Machine-learning estimates, not calculations

diamond cubic Si in Fd-3m, No. 227, C_Si–Si_i pair by ML-HSE06 (remark: shallow levels aren't counted) => transition level below conduction band (0/-1) 0.12 eV
m-ZrO2, Ga_Zr–Li_Zr pair by ML-HSE06 => binding energy (positive if they attract) (Ga_Zr(0) + Li_Zr(+1) → Ga_Zr–Li_Zr(+1)) 1.12 eV
α-quartz SiO2, H_i–Li_i pair by ML-HSE06 (remark: shallow levels aren't counted) => transition level above valence band (+2/0) 3.59 eV
corundum (Al2O3), C_Al–Mo_Al pair by ML-HSE06 => binding energy (positive if they attract) (Fermi level at mid-gap) 0.7 eV
baddeleyite-type HfO2, Sn_Hf–N_i pair by ML-predicted HSE06 => binding energy (positive if they attract) (Sn_Hf(0) + N_i(-3) → Sn_Hf–N_i(-3)) 0.41 eV
4H-SiC in P63mc, Mg on Si's site next to interstitial Fe by estimated HSE06 => binding energy (positive if they attract) (Fermi level at the valence band's top) 1.16 eV